These calculated values have been blurred a little, so none is exact

Compound	System	Theory	Remark	(−/2−) double acceptor level above the valence band [eV]
monoclinic HfO2	F replacing O next to Sc replacing Hf	approximate HSE06	at or just beyond a band edge in HSE06	5.99